Surrogate-model predictions

| Formula | Theory | Separation work [J m⁻²] |
|---|---|---|
| P63/mmc Re(10-10) on Im-3m W(110) | ML-r²SCAN+rVV10 | 5.98 |